# Properties predicted by machine learning for possibly hypothetical materials (not simulated directly)

With ML-DFT-r2SCAN, we obtain for Ca3Ga11AgSn3Pd [#156] an Im ε_inter at ħω = 1 eV of 54.1. Calculations on Ir6Zn5Ga [#71] with ML-DFT-r2SCAN yield a 400–700 nm absorption cross section per volume of a sphere in water in the small-particle limit of 19.7 μm²/μm³.